Estimated by a model fitted to DFT

zinc-blende GaAs, Se-on-As substitution as a nearest neighbour of an extra Li atom between lattice sites / surrogate HSE06 / equilibrium binding energy at the valence band's top: -0.42 eV
α-GaN, interstitial Be atom as a nearest neighbour of Be at an interstitial site / ML-estimated HSE06 / pair binding energy at total charge +2: -0.2 eV
monoclinic ZrO2, single C atom replacing Zr and Ga substituting for Zr side by side / ML-predicted HSE06 / binding energy associated with C_Zr(+1) + Ga_Zr(+1) → C_Zr–Ga_Zr(+2): 1.12 eV
monoclinic HfO2, Ta_Hf-Ti_Hf pair / surrogate HSE06 / energy gain upon Ta_Hf(+1) + Ti_Hf(-1) → Ta_Hf–Ti_Hf(0): 0.34 eV
4H-SiC (space group P63mc), C vacancy next to a Co atom at an interstitial site / ML-estimated HSE06 / neutral-state association energy: 3.09 eV
θ-Al2O3, nearest-neighbor pair of Ca replacing an Al atom and C substituting for O / surrogate HSE06 / defect-pair binding energy for C_O(+1) + Ca_Al(-1) → C_O–Ca_Al(0): 1.12 eV
c-Si, S on Si's site next to interstitial Li / ML-predicted HSE06 / binding energy, neutral complex from neutral partners: 0.78 eV
monoclinic Ga2O3, nearest-neighbor pair of interstitial Fe and B replacing a Ga atom / surrogate HSE06 / complex binding energy, B_Ga(0) + Fe_i(0) → B_Ga–Fe_i(0): 0.57 eV